Na₇Ca₅GaGe₃O₁₆ (P1, #1)
functional: ML-DFT-r2SCAN
shear elastic modulus: 37.8 GPa

Ca₁₅Al₃Ga₂P₁₅ (P1̄, #2)
functional: ML-r2SCAN+rVV10
shear elastic modulus: 36.7 GPa

Y₃Ni₂GeRh (P3m1, #156)
functional: ML-DFT-r2SCAN
shear elastic modulus: 30.4 GPa

Ta₂MoPd (Fm3̄m, #225)
functional: ML-DFT-r2SCAN
shear elastic modulus: 73 GPa